Approximate values from a learned model for materials that may not exist.

| crystal | functional | valence offset (film less substrate) [eV] |
|---|---|---|
| NaMgF3(001)/K2O(110) heterojunction | ML-r²SCAN+rVV10 with HSE06 band edges | -5.36 |